Machine-learning estimates, not calculations

GaN (gallium mononitride), hafnium-nitrogen pair (Hf_Ga–N_i) by ML-estimated HSE06 -> binding energy (positive if they attract) (Hf_Ga(+1) + N_i(0) → Hf_Ga–N_i(+1)) 0.57 eV
Si (elemental silicon), gold-chlorine pair (Au_Si–Cl_i) by ML-predicted HSE06 -> binding energy (positive if they attract) (Au_Si(-1) + Cl_i(+1) → Au_Si–Cl_i(0)) 1.25 eV
GaP (gallium monophosphide), fluorine-manganese pair (F_P–Mn_Ga) by ML-HSE06 -> binding energy (positive if they attract) (Fermi level at the valence band's top) 0.86 eV
α-quartz silicon(IV) oxide in P3221, boron-silicon pair (B_Si–Si_O) by ML-predicted HSE06 -> binding energy (positive if they attract) (between neutral defects) 3.78 eV